We used a machine-learned model to estimate what the named method would give for every value below; these are not calculations or measurements. Some random noise has been added.

The predicted association energy (energy released on pairing, with all species neutral) for a single Br atom replacing Ge and Cu at an interstitial site on neighbouring sites in germanium, using ML-predicted HSE06, is 1.85 eV.
The relaxed work of separation (impurity left on the energetically preferred surface) that ML-predicted r2SCAN+rVV10 assigns to the interface between Cd(0001) and rock salt-type ZrC(001) containing Si at 0.80 monolayer coverage (remark: this method has passed no lab check, and failed one on pairs that react) is 0.90 J/m2.
Note on the Al(111)/molybdenum disilicide-type MoSi2(101) stack with B impurities at 1.4e15 cm⁻² between the layers (remark: this method has passed no lab check, and failed one on pairs that react): relaxed separation work with ML-predicted r2SCAN+rVV10 is 2.2 J/m2.
The binding energy (separated minus paired, all defects neutral) that ML-predicted HSE06 assigns to the O vacancy paired with Sb occupying one Zn site at nearest-neighbour distance in wurtzite ZnO is about 1.31 eV.
We consider interstitial Ag in the interfacial region of W/Si(110) (remark: an idealized interface), for which the ML-predicted r2SCAN segregation energy (minimum dopant energy over interface sites minus its energy within the semiconductor) is -2.2 eV.
Turning to substitutional Te on the Si site where Sc3In meets Si(110) (remark: an idealized interface), the ML-predicted r2SCAN segregation energy per dopant atom amounts to about -2.8 eV.
The ML-predicted r2SCAN number for the dopant segregation energy (positive if the dopant prefers the semiconductor interior to every interface site) of an interface between Zr2Si and SiGe(110) containing Cr at an interstitial site (remark: an idealized interface) is -2.00 eV.
As for Be at a site normally held by Ge with a single Co interstitial as its nearest neighbour in SiGe, ordered as zinc blende (the real alloy is random), the defect-pair binding energy (all species neutral, positive for attraction) with ML-predicted HSE06 comes out at 1.9 eV.
